Machine-learning estimates, not calculations

[ML-HSE06 hybrid DFT] rhombohedral lanthanum aluminate in R-3c, oxygen-on-lanthanum antisite defect complexed with germanium replacing aluminum: binding energy E_b (positive if bound) for (Ge_Al-O_La)[+2] from Ge_Al[+1] + O_La[+1] = 0.1 eV
[estimated HSE06 hybrid DFT] monoclinic zirconia, tungsten replacing zirconium complexed with tin replacing zirconium (remark: shallow levels aren't counted): (+1/0) CTL above the VBM = 3.57 eV